crystal; method; remark; interface separation energy [J/m2]
Ia-3 Y2O3(110) on P21/c MoO2(010); ML-r²SCAN+rVV10; this method failed a lab check; 1.30
hexagonal NbSe2(0001) on a cubic FeNi3(111) substrate; ML-r²SCAN+rVV10; this method failed a lab check; 1.87
orthorhombic MgB7(001) on a monoclinic Al2O3(100) substrate; ML-r²SCAN+rVV10; this method failed a lab check; 0.94
tetragonal Ba2SnO4(001) on a cubic PbS(110) substrate, coincidence cell 2; ML-r²SCAN+rVV10; this method failed a lab check; 0.52
hexagonal Hf(10-11) on a hexagonal InN(10-10) substrate; ML-r²SCAN+rVV10; this method failed a lab check; 4.20
B1 NaI(110) on an orthorhombic BaSiN2(010) substrate; ML-r²SCAN+rVV10; this method failed a lab check; 0.44
orthorhombic Rb2PtS2(011) on a cubic SnTe(110) substrate; ML-r²SCAN+rVV10; this method failed a lab check; 0.38
β-W(100) on a tetragonal Si3Ge(110) [diamond structure (100)] substrate; ML-r²SCAN+rVV10; this method failed a lab check; 4.28
Cm InGa3N4(010) [wurtzite (11-20)] on Amm2 La4O4Se3(100); ML-r²SCAN+rVV10; this method failed a lab check; 1.11
thortveitite-type In2Si2O7(110) on a B2 HoRh(110) substrate; ML-r²SCAN+rVV10; this method failed a lab check; 2.63
Cmcm ZrGe2(001) on C2/c CaGa4O7(110); ML-r²SCAN+rVV10; this method failed a lab check; 1.56
antifluorite Ir2P(110) on a fcc Au(110) substrate; ML-r²SCAN+rVV10; this method failed a lab check; 2.86
cubic LaN(100) on a cubic Mo3Si(100) substrate; ML-r²SCAN+rVV10; this method failed a lab check; 2.44
Cmcm SnSe(010) on R-3m Sr2NBr(0001), fit 2; ML-r²SCAN+rVV10; this method failed a lab check; 0.24
Fm-3m LaS(100) on P-6m2 TaN(10-10); ML-r²SCAN+rVV10; this method failed a lab check; 1.85
I4/mmm Ba4Sb2O(101) on C2/c Ta2O5(100), fit 2; ML-r²SCAN+rVV10; this method failed a lab check; 1.05
tetragonal ZrSiSe(001) on a SiC(110) [F-43m] substrate; ML-r²SCAN+rVV10; this method failed a lab check; 0.54
α-W(110) on a wurtz-stannite Cu2CdSiS4(110) substrate; ML-r²SCAN+rVV10; this method failed a lab check; 1.93
hexagonal Pr(0001) on a cubic PbSe(110) substrate; ML-r²SCAN+rVV10; this method failed a lab check; 1.95
Pm-3m K3OI(110) on Fd-3m Y2Ti2O7(100); ML-r²SCAN+rVV10; this method failed a lab check; 1.12
cubic MgRh2O4(100) on a L12 HfIr3(100) substrate, coincidence cell 2; ML-r²SCAN+rVV10; this method failed a lab check; 4.88
cubic BaNbO3(110) on a scheelite-type SrZnF4(101) substrate; ML-r²SCAN+rVV10; this method failed a lab check; 1.77
F-43m SiC(110) on P63/mmc WSe2(0001); ML-r²SCAN+rVV10; this method failed a lab check; 0.36
hexagonal SrAg5(0001) on an α-Ta(100) substrate; ML-r²SCAN+rVV10; this method failed a lab check; 2.73
Pnma LaAsTe(101) on I41/amd TiO2(101); ML-r²SCAN+rVV10; this method failed a lab check; 0.77
rhombohedral AlF3(01-12) on a tetragonal LaOBr(001) substrate, coincidence cell 2; ML-r²SCAN+rVV10; this method failed a lab check; 0.26
tetragonal InPS4(100) on a rhombohedral SrIn2O4(11-20) substrate; ML-r²SCAN+rVV10; this method failed a lab check; 0.73
tetragonal Sn(100) on an orthorhombic LaOS(201) substrate; ML-r²SCAN+rVV10; this method failed a lab check; 0.69
monoclinic TiO(20-1) on a cubic AlAs(100) substrate; ML-r²SCAN+rVV10; this method failed a lab check; 1.76
trigonal HfSe2(0001) on an orthorhombic Ag3AsS4(010) substrate; ML-r²SCAN+rVV10; this method failed a lab check; 0.27
rhombohedral PdCoO2(01-12) on a cubic C(111) substrate; ML-r²SCAN+rVV10; this method failed a lab check; 3.80
trigonal SrMg2Bi2(0001) on a tetragonal CdZnTe2(001) [zincblende (100)] substrate; ML-r²SCAN+rVV10; this method failed a lab check; 0.79